Estimates, from a fitted model

# ML-estimated volume per atom [Å³]
La2GeBrN3: 18.77
BaSr3ScO6: 16.19
YLuO3: 13.97
Pr3CrO6Cl3 [P6_3/m, No. 176]: 16.41
GeH12Sn4O3: 14.24
HfFeF6: 16.40
PrCo3(BO3)4 [R32]: 9.56
V8I5BrN3OF2: 19.51